Estimates, from a fitted model

# ML-estimated refractive index; ML-estimated enthalpy of formation from the elements [eV/at.]; ML-estimated volume per atom [Å³]; ML-estimated high-frequency permittivity
Ba3MgO8Si2: 1.80, -3.4, 14.12, 3.23
AlInCoO<sub>4</sub>: 1.95, -2.3, 10.99, 3.62
Cu<sub>3</sub>(FeO<sub>3</sub>)<sub>2</sub>: 2.81, -1.2, 10.47, 7.0
DyH<sub>5</sub>C<sub>4</sub>SeN<sub>2</sub>O<sub>7</sub>: 1.78, -1.2, 10.62, 3.20
Na<sub>3</sub>GaF<sub>6</sub>: 1.35, -3.1, 12.36, 1.80
I<sub>2</sub>O<sub>7</sub>: 1.98, -0.14, 14.39, 3.90
Mn<sub>3</sub>Cu<sub>2</sub>GeSb<sub>6</sub>O<sub>22</sub>: 2.09, -1.7, 11.38, 4.30
Pb<sub>2</sub>CO<sub>3</sub>F<sub>2</sub>: 1.96, -1.8, 14.64, 3.74
BaNaF<sub>3</sub>: 1.46, -3.7, 15.58, 2.15
CsMgCrF<sub>6</sub> [P4<sub>2</sub>/mnm, tetragonal]: 1.46, -3.3, 15.08, 2.10
Rb<sub>2</sub>HgI<sub>4</sub>: 1.91, -1.1, 46.1, 3.56
BaBr<sub>2</sub>(Na<sub>2</sub>S)<sub>2</sub>: 1.82, -1.8, 27.0, 3.21
CaP<sub>2</sub>La<sub>2</sub>O<sub>9</sub> [Cmc2<sub>1</sub>, orthorhombic]: 1.77, -3.4, 13.11, 3.23
K<sub>6</sub>Ti<sub>6</sub>Be<sub>3</sub>W<sub>2</sub>O<sub>24</sub>: 1.93, -2.8, 13.95, 3.58
CsY(WO<sub>4</sub>)<sub>2</sub>: 2.03, -2.7, 14.11, 4.09
BaTe<sub>2</sub>Ag<sub>2</sub>O<sub>8</sub>: 2.00, -1.3, 14.63, 4.00
K2MgV1.2P0.8O7: 1.67, -2.6, 14.86, 2.75
Pb<sub>0.552</sub>Cd<sub>0.273</sub>Sr<sub>0.161</sub>Ba<sub>0.014</sub>F<sub>2</sub>: 1.68, -2.7, 15.77, 2.83
YAlPdO<sub>5</sub>: 2.28, -2.6, 11.29, 5.0
Fe1.05Mn0.01Si0.24Ge0.72H6O6: 1.68, -1.4, 8.27, 2.87
F2: 1.41, -0.22, 15.15, 2.24
Ca0.85Sr0.15F2: 1.43, -4.2, 13.85, 2.08
Sr<sub>3</sub>Ta<sub>2</sub>CoO<sub>9</sub>: 2.07, -3.1, 12.78, 4.28
Sm<sub>3</sub>PON<sub>4</sub>: 2.52, -2.0, 13.23, 6.1